A fitted model's guesses (not calculations).

Pr2La2Si3S12 (space group Cc) | an ML model of a calculation of effective masses (r²SCAN on HSE06's structure, without spin-orbit coupling) | mean hole mass 3.8 mₑ
Fe2Ti(010) surface (space group Cmcm) | ML-RPBE | adsorption energy of OH by RPBE -1.49 eV
SnPd2Li4 (space group R-3m) | ML-r²SCAN+rVV10 | formation energy -0.44 eV per atom
AgCs2PS4 (space group Pbcm) | ML-r²SCAN+rVV10 | hole mass 2.19 m_e